According to ML-HSE, Na on Ca's site in Ca2SiO4 (P21/c) (remark: further charges may be stable) has a transition level above valence band (0/-1) of 0.7 eV.

According to ML-HSE, Al on Si's site in LiCa2Si3O8(OH) (P-1) (remark: further charges may be stable) has a transition level above valence band (0/-1) of 1.1 eV.